## Li2PbTa2O7 (space group I4/mmm)
ML-r2SCAN results
ε$_{inf}$: 4.99

## BSb (space group F-43m), at 300 K
ML-r2SCAN+rVV10 results
monoisotopic lattice thermal conductivity: 244 W/(m·K)

## a-Fe$_{0.52}$B$_{0.23}$P$_{0.25}$
ML-r2SCAN results
remark: a learned potential made the glass
E$_{form}$: -0.05 eV/atom

## R-3c GaF3(01-12) on C2/m AlNbO4(110)
ML-r2SCAN+rVV10 results
remark: this method failed a lab check
work of interfacial separation: 0.97 J/m²

## amorphous Ge47As16Se14Te23
ML-r2SCAN+D3 results
remark: a learned potential made the glass
estimated band gap excluding tail states: 1.11 eV

## VGe$_2$RhN$_2$O$_5$ (space group P2$_1$/m)
ML-r2SCAN results
remark: without LO-TO splitting
highest Γ-point phonon frequency: 929 cm⁻¹

## Pb(111)–PtTe$_2$ monolayer interface
ML-r2SCAN+rVV10 with HSE06 band edges results
remark: this method failed a lab check
n-SBH: 0.62 eV

## Pt3V on amorphous HfO2
ML-r2SCAN results
remark: a learned potential made the glass; this method failed a lab check
effective work function: 4.71 eV

## Co3AlN2 (space group P63/mmc), (0001) surface
ML-RPBE results
H adsorption energy (RPBE): -0.49 eV

## SnCoLa$_2$O$_6$ (space group P2$_1$/c), evaluated at temperature T = 300 K
ML-r2SCAN+U results
monoisotopic lattice thermal conductivity: 4.1 W/(m·K)

## aluminum (Al) (space group Fm-3m), Ga in dilute solid solution
ML-r2SCAN results
impurity solution energy relative to its pure element: 0.30 eV

## Ga$_2$MnPb$_2$O$_7$Br (space group P4bm)
ML-HSE06 results
estimated E$_{gap}$: 2.65 eV